Approximate values from a learned model for possibly hypothetical materials (not calculations).

At the ML-HSE06 level, Y2CaTe4 (310) (space group Fd-3m) (from the bulk band edges) shows an ionization potential of 5.8 eV. At the ML-r2SCAN level, AlCa4LiAs4 (111) (space group P21) (from the bulk band edges) shows an ionization potential of 3.6 eV. At the ML-r2SCAN level, the (121) surface of BaZn2Ti2O7 (space group Imm2) (from the bulk band edges) shows an ionization potential of 6.0 eV. According to ML-r2SCAN+rVV10, NbSe3 (20-3) (space group P-1) (from the bulk band edges) has an ionization potential of 4.9 eV. At the ML-r2SCAN level, SnHfSrRaO6 (100) (space group F-43m) (from the bulk band edges) shows an ionization potential of 5.1 eV. According to ML-r2SCAN, BiRbF4 (001) (space group Pnma) (from the bulk band edges) has an ionization potential of 6.8 eV. At the ML-HSE06 level, the (11-20) surface of AgAsSO6 (space group P312) (from the bulk band edges) shows an ionization potential of 8.0 eV. At the ML-r2SCAN level, Ba11As4Se5 (1-10) (space group P1) (from the bulk band edges) shows an ionization potential of 3.2 eV. According to ML-r2SCAN, Zn2Y2O5 (311) (space group Fdd2) (from the bulk band edges) has an ionization potential of 5.4 eV. At the ML-r2SCAN level, C12H19NOZn (10-1) (space group P-1) (from the bulk band edges) shows an ionization potential of 4.9 eV. According to ML-HSE06, Ba4Se3S (010) (space group Pmn21) (from the bulk band edges) has an ionization potential of 4.8 eV. According to ML-HSE06, the (001) surface of BiGaY2O6 (space group C2/c) (from the bulk band edges) has an ionization potential of 5.5 eV.